Predictions of a model fitted to DFT for real and hypothetical materials (not first-principles results)

With ML-r2SCAN meta-GGA, we obtain for ZnO(000-1) covered by RuO2 an interface energy of 1.38 J/m².

With ML-r2SCAN+rVV10 with HSE06 band edges, we obtain for BaCu2O2(001) deposited on Na2HgO2(001) a valence offset (film less substrate) of 1.35 eV.

Calculations on In2Ti5O12 (C2/m) with ML-r2SCAN meta-GGA (remark: without LO-TO splitting) yield a highest zone-center phonon frequency of 823 cm⁻¹.

Calculations on AlP(001) covered by PtAl2 with ML-r2SCAN meta-GGA yield an interface energy of 1.14 J/m².

With ML-r2SCAN meta-GGA, we obtain for the Cu_Ti + Ti_Cu antisite pair in Cu2TiTe3 (C2/m) (charge: 0) an energy to exchange two nearby atoms of 1.60 eV.

With ML-HSE06 hybrid DFT, we obtain for O10H10S8 (Pnma) a predicted band gap of 3.19 eV.

With ML-r2SCAN and HSE06, we obtain for Pb2Fe2OSe2F2 (I4/mmm) a static dielectric constant of 49.7.

With ML-r2SCAN+rVV10 with HSE06 band edges, we obtain for Pt3Sn(111) on a CaO(110) (rock salt type) substrate an electron barrier of 2.53 eV.